Output of a DFT surrogate for known or invented materials (not first-principles results)

* AcAl2InSe2O4 [P-1]: ML-r²SCAN energy separation to the next conduction band 1.1 eV
* BiIn3Se6 [Pca21]: ML-r2SCAN+rVV10 energy separation to the next conduction band 0.0 eV
* CrGe4H3Br2F6 [Imm2]: ML-r2SCAN+rVV10 energy separation to the next conduction band 0.3 eV
* Ba2Cu2TeSeF2 [P4mm]: ML-r²SCAN energy separation to the next conduction band 0.4 eV
* C3P4 [Fd-3m]: ML-r²SCAN energy separation to the next conduction band 0.0 eV
* Ba2LaNbO6 (barium lanthanum niobium oxide) [R-3]: ML-r²SCAN energy separation to the next conduction band 0.1 eV
* Li2RbBi2Br9 (lithium rubidium bismuth bromide) [P321]: ML-r2SCAN+rVV10 energy separation to the next conduction band 0.2 eV
* ordered NaNbSe0.5Te1.5 [P3m1]: ML-r²SCAN energy separation to the next conduction band 0.4 eV
* LiPtRhSe4 [Imma]: ML-r²SCAN energy separation to the next conduction band 0.1 eV
* RaAl2O(BO3)2 [R32]: ML-r2SCAN+U+rVV10 energy separation to the next conduction band 1.8 eV
* C10H24CdCl2Ge4S2 [P-1]: ML-r2SCAN+rVV10 energy separation to the next conduction band 0.2 eV
* AgBSe2 [P21]: ML-r2SCAN+rVV10 energy separation to the next conduction band 0.6 eV
* C13H14AtP [Pnnm]: ML-r2SCAN+rVV10 energy separation to the next conduction band 0.0 eV
* C2H4Rb2N2O5 [P21/c]: ML-r2SCAN+rVV10 energy separation to the next conduction band 0.0 eV
* Rb3Cd2ZnF9 [P-3m1]: ML-r²SCAN energy separation to the next conduction band 3.2 eV
* Rb2TeAs3Se [P-1]: ML-r2SCAN+rVV10 energy separation to the next conduction band 0.3 eV